Machine-learning estimates for materials that may not exist.

Compound; Space group; Case; Functional; Remark; Result
MgNiO₂; #5; -; ML-HSE06; -; electronic permittivity 3.91
InP/Al₀.₇₅Ga₀.₂₅As₀.₅Sb₀.₅ heterojunction, coherently strained to (001)-oriented InP; -; -; ML-HSE06 + spin-orbit coupling; this method failed a lab check; electron barrier from the first layer into the second 0.70 eV
P63/mmc MoS2(0001) on C2/c CaAl4O7(100); -; -; ML-r²SCAN+rVV10 with HSE06 band edges; -; valence offset (film less substrate) 1.37 eV
TaV₂ on an InAs(110) substrate; -; -; ML-r²SCAN; -; interface energy 0.22 J/m²
amorphous Si66Sc34 oxynitride with 31% N; -; -; ML-r²SCAN; a learned potential made the glass; estimated gap with tail states 3.19 eV
HfBiSbMo₂S₆O₄ (101̄2) surface; #163; from the bulk band edges; ML-r²SCAN; -; ionization potential 5.39 eV
NiAs(101̄0)/BaS(100) contact, fit 2; -; -; ML-r²SCAN+rVV10 with HSE06 band edges; this method failed a lab check; electron barrier 1.61 eV
tantalum; #229; dilute Hf impurity; ML-r²SCAN; -; heat of solution from its element 0.50 eV